Ca₃BiN (calcium bismuth nitride) in P6₃/mmc, hexagonal, (0001) face, from the bulk band edges | ML-HSE06 | ionization energy 3.48 eV
amorphous Nb73La27 oxide | ML-r2SCAN+rVV10 (remark: a learned potential made the glass) | formation energy -3.13 eV/atom